Task: estimate the ML-r²SCAN+rVV10 result for In(101) on top of CaI2(0001) (remark: this method failed a lab check).
Answer: separation work 0.23 J/m^2